All results below come from a machine-learned surrogate that estimates what the named method would give; none is a calculation or measurement. Some random noise has been added.

Turning to the S_i defect at the boundary between Si(001) and a film of HfGe (FeB type) (remark: an idealized interface), the surrogate r²SCAN segregation energy per dopant atom amounts to -2.53 eV.
In the case of the complex formed by a calcium substitutional on aluminum and sulfur at an interstitial site in corundum (Al2O3), the E_b (positive = bound) for neutral defects from surrogate HSE06 is 1.49 eV.
The predicted segregation energy (final minus initial energy as the dopant leaves the semiconductor interior for the best interface site) for indium on a host lattice site where Sc5Sn3 (relaxed from COD 8104090) meets Si(001) (remark: an idealized interface), using surrogate r²SCAN, is -1.6 eV.
The table lists the surrogate HSE06 total vacancy-dopant binding energy for a vacancy with one Al and one B on neighbouring lattice sites in diamond-cubic Ge (Fd-3m) (remark: all defects neutral) as about 0.8 eV.
